Estimated by a model fitted to DFT

With estimated r2SCAN+rVV10, we obtain for the Sb(0001)–B-type pentoxide-structured Ta2O5(111) interface (remark: this method failed a lab check: a work of adhesion's change between two substrates) an ideal work of separation (W_sep) of 0.29 J/m2. Calculations on P42/mnm TaO2(110) on F-43m NiMnSb(111) with estimated r2SCAN+rVV10 yield a separation work of 2.14 J/m2. Calculations on Sc3InN(100) on Ta2Se3(10-1) with estimated r2SCAN+rVV10 yield a separation work of 1.45 J/m2. With estimated r2SCAN+rVV10, we obtain for the Ce(001)–scheelite-structured LiYF4(101) interface (remark: this method failed a lab check: a work of adhesion's change between two substrates) an ideal work of separation (W_sep) of 0.85 J/m2.